Formula; Theory; Remark; Predicted E_g (Tauc) [eV]
amorphous Hf46In26Sn16Co12 oxide; ML-r2SCAN with HSE06's shift; "a learned potential made the glass; this method failed a lab check"; 3.77
Zr11Ti6Sb13Se70 glass (at.%); ML-r2SCAN with HSE06's shift; "a learned potential made the glass; this method failed a lab check"; 1.39
amorphous Ge52Pb48 oxide; ML-r2SCAN with HSE06's shift; "a learned potential made the glass; this method failed a lab check"; 3.74
Nb26Te49Se25 glass (at.%); ML-r2SCAN with HSE06's shift; "a learned potential made the glass; this method failed a lab check"; 1.14